These calculated values have been blurred a little, so none is exact

With approximate DFT-HSE06, we obtain for S on O's site next to Sr on Hf's site in monoclinic HfO2 (P21/c) a transition level above valence band (0/-2) of 2.18 eV.
With approximate DFT-HSE06, we obtain for B on Si's site next to B on Si's site in 4H-SiC (P63mc) a binding energy (positive if they attract) (B_Si(-1) + B_Si(-1) → B_Si–B_Si(-2)) of -0.51 eV.
Calculations on Bi on Si's site next to Pt on Si's site in diamond cubic Si (Fd-3m) with approximate DFT-HSE06 yield a binding energy (positive if they attract) (Bi_Si(+1) + Pt_Si(-1) → Bi_Si–Pt_Si(0)) of 0.01 eV.
With approximate DFT-HSE06, we obtain for a C atom occupying a Si lattice site next to a Zr atom occupying a Si lattice site in α-quartz SiO₂ (P3₂21, no. 154) a binding energy (positive if they attract) (C_Si(0) + Zr_Si(0) → C_Si–Zr_Si(0)) of 0.9 eV.
With approximate DFT-HSE06, we obtain for Al on C's site next to interstitial C in C (Fd-3m) (remark: Al_C–C_i(+2) has rearranged away from the named sites) a binding energy (positive if they attract) (Al_C(+1) + C_i(+1) → Al_C–C_i(+2)) of 4.4 eV.
With approximate DFT-HSE06, we obtain for a C atom occupying an Al lattice site next to a Ca atom occupying an Al lattice site in alpha-Al₂O₃ (R-3c, no. 167) a binding energy (positive if they attract) (C_Al(-1) + Ca_Al(-1) → C_Al–Ca_Al(-2)) of 0.33 eV.